compound, symmetry, system, functional, remark, result
tetragonal Sr8Y4Zn6Si3Pd15(114) surface, "I4/mmm, No. 139", -, ML-DFT (r2SCAN), -, E_vac − E_F 3.20 eV
a-Zn0.47Hf0.36La0.17OxNy (N/(N+O) = 0.5), -, -, ML-DFT (r2SCAN), a learned potential made the glass, dielectric constant κ (static) 21.0
Nd2V2PbO10, I41/acd, (213) surface, ML-DFT (r2SCAN), -, CH3 adsorption energy using the regularized-restored SCAN (r²SCAN) functional -0.08 eV
stack with a mixed oxide of polonium (50%) and zirconium (50%) between amorphous SiO2 and amorphous HfO2, -, -, ML-DFT (r2SCAN), a learned potential made the glass; this method failed a lab check; the HfO2 is largely crystalline, ΔVt -0.679 V
orthorhombic KNaCaTaAs3, "Pnma, No. 62", -, ML-DFT (r2SCAN), -, "isotropic average of the lattice thermal conductivity tensor at 300 K without isotopic disorder (phonon Boltzmann equation, r2SCAN meta-GGA) 1.31 W/m·K"
Pnma LaLuO3(001) on a Fm-3m RbCl(100) substrate, -, -, ML-r2SCAN+rVV10 with HSE06 band edges, -, valence-band offset (film minus the substrate) 2.15 eV
Y6As2Se3Te, C2/m, -, ML-DFT (r2SCAN), -, B_0 77 GPa
rhombohedral La2Th3, "R-3m, No. 166", -, "ML-r2SCAN, quasi-harmonic to first order", -, α_V/3 at 300 K (r2SCAN) 11.1 ppm/°C
triclinic Tl3B3S10, "P-1, No. 2", antisite boron on the thallium sublattice, ML-r2SCAN+rVV10 with HSE06 band edges, further charges may be stable, donor level (0/+1) above E_v 0.84 eV
Rh impurity in Co at T = 550 K, -, -, ML-DFT (r2SCAN), -, free energy of grain boundary segregation -0.23 eV
Ra2SrWO6, C2/m, "Nb on W's site, in the growth that favours it most", ML-r2SCAN with HSE06 band edges, further charges may be stable, midgap formation energy 0.19 eV
"Cmcm Pd3S(001) contact on R-3m RbLaS2(10-14), fit 2", -, -, ML-r2SCAN+rVV10 with HSE06 band edges, this method failed a lab check, Schottky barrier to the conduction band 1.47 eV
GeS2, P21/c, N on S's site, ML-hybrid DFT (HSE06), further charges may be stable, acceptor ionization energy (-1/0) 1.36 eV
R-3c Ga2O3(0001) on P21/c As2Se3(010), -, -, ML-r2SCAN+rVV10 with HSE06 band edges, -, valence-band offset (film minus the substrate) -1.44 eV
AlTa7S16, P-6m2, -, ML-vdW-DF3-opt2, -, predicted band gap 0.00 eV
Ti4InC2Se, P-6m2, -, ML-DFT (r2SCAN), without LO-TO splitting, ω_max(Γ) 598 cm-1
rhombohedral Y4V3Si4Mo, "R-3m, No. 166", -, ML-DFT (r2SCAN), -, formation energy per atom -0.59 eV/atom
crystalline Hf3Pd on amorphous Al2O3 with 7 O/nm² between them, -, -, ML-DFT (r2SCAN), a learned potential made the glass, rigid work of separation 3.13 J m⁻²
Sc3Si5–H-terminated diamond(100) interface, -, -, ML-DFT (r2SCAN), -, energy per unit interface area 1.54 J m⁻²
TaPt3–6H-SiC(000-1) interface, -, -, ML-DFT (r2SCAN), -, energy per unit interface area 1.34 J m⁻²
Al(100) contact to TiS3 monolayer, -, -, ML-r2SCAN+rVV10, -, unrelaxed W_sep 2.41 J m⁻²
a-As19Ge37S44, -, -, ML-r2SCAN+D3, a learned potential made the glass, energy of formation -0.12 eV/atom
a-Hf0.52W0.28Ge0.2O2.28, -, -, ML-r2SCAN+rVV10, a learned potential made the glass, ρ 6.87 g/cm^3
Ga0.0625In0.9375As/In0.375Al0.625As0.5Sb0.5 heterojunction grown on GaSb(001), -, -, ML-HSE06 with spin–orbit coupling, this method failed a lab check, conduction-band offset (second layer minus the first layer) 1.04 eV